These calculated values have been blurred a little, so none is exact.

Property: (2-/3-) level relative to the valence band maximum; system: the boron–silicon complex (B(Si)–Si(Hf)) in HfSiO4 (I41/amd); approximate PBE0 value: about 6.6 eV.
The approximate r²SCAN value of the highest solute-jump saddle-point energy Esp for magnesium-vacancy-assisted migration of magnesium-site tin in rocksalt MgO (Fm-3m, net charge 0) is about 2.7 eV.
The approximate HSE data give the binding energy Eb for Mg(Cu) (q = +1) + Na(Cu) (q = 0) ⇌ (Mg(Cu)–Na(Cu)) (q = +1) (energy released on pairing) for Mg on Cu's site next to Na on Cu's site in Cu2O (Pn-3m) as 0.32 eV.
When Sb replacing Ge or Si at the interface between Ge and the Si(111) substrate (impurity sheet density 1.95×10¹⁴ cm⁻²) is treated with approximate r²SCAN, the energy change on moving the impurity from the main interface site to a substitutional site in the silicon interior is -0.09 eV.
What does approximate HSE give for the binding energy Eb for C(S) (q = 0) + Cl(S) (q = +1) ⇌ (C(S)–Cl(S)) (q = +1) (energy released on pairing) of the carbon–chlorine complex (C(S)–Cl(S)) in molybdenite (MoS2) (P63/mmc)? 0.26 eV.
For reference, the approximate r2SCAN with hybrid band edges conduction band discontinuity (insulator relative to the semiconductor) for an amorphous Ga2O3/ML MoTe2 gate stack (remark: a learned potential made the glass; this method failed its lab check) is -0.6 eV.
The approximate r²SCAN result for the binding energy Eb for La(Zr) (q = -1) + Sr(Hf) (q = -2) ⇌ (La(Zr)–Sr(Hf)) (q = -3) (energy released on pairing) of the lanthanum–strontium complex (La(Zr)–Sr(Hf)) in ordered Hf0.5Zr0.5O2 (Pc, alloy with ordered site occupancy) is about -0.15 eV.
For the activation energy of diffusion of tantalum-vacancy-assisted migration of tantalum-site magnesium in bcc Ta (Im-3m), approximate r²SCAN yields 3.65 eV.
Entry for Nb in Ni at 900 K: approximate r²SCAN lowest site segregation energy ΔE_seg = -0.8 eV.
Q: What is the approximate HSE metastable (+/0) level relative to the valence band maximum for the aluminum–aluminum complex (Al(Zn)–Al(Zn)) in zincblende ZnTe? A: 1.07 eV.
Result for the indium–tin complex (In(Ga)–Sn(Ga)) in wurtzite GaN (P63mc), approximate r²SCAN level, lowest energy found relative to the nearest-neighbour configuration for defects 4.5 Å apart in charge state +1: about -0.12 eV.
According to approximate r²SCAN, the vacancy formation energy (VFE) for copper-vacancy-assisted migration of copper-site silicon in fcc Cu (Fm-3m) equals about 1.0 eV.
If you need the segregation energy per defect for a Σ = 11 (113) grain boundary in cobalt modeled in a 2-fold cell with an interstitial nitrogen impurity at site 1, approximate r2SCAN (Ansatz, grain ang: 14, mesh ang: 48, relaxed ang: 10) gives -0.7 eV.
For the binding energy Eb for neutral defects (energy released on pairing) of the nitrogen–nitrogen complex (N(O)–N(O)) in HfSiO4 (I41/amd), approximate HSE yields about 1.6 eV.
For a system consisting of a Σ3 (110) twist grain boundary in Mo with O at interstitial site 1, the approximate HSE06 (Ansatz, on a learned potential's structure, mesh ang: 32) segregation energy per defect is about -1.66 eV.
With exchange and correlation described by approximate r2SCAN+rVV10 with HSE06 band edges, the valence band offset of the bottom layer with respect to the top layer for HfNI/ZrS3 bilayer (remark: this method failed a lab check: barrier for holes) is about -1.4 eV.
